Estimated by a model fitted to DFT

the HfTe<sub>2</sub>(0001)/RbNdS<sub>2</sub>(10-14) interface was studied in ML-predicted r²SCAN+rVV10 (remark: this method failed a lab check: work of separation), where its work per unit area to separate the interface into two free surfaces equals 0.32 J/m^2.

the Tb(0001)/Sc<sub>3</sub>InN(110) interface was studied in ML-predicted r²SCAN+rVV10, where its work per unit area to separate the interface into two free surfaces equals 2.3 J/m^2.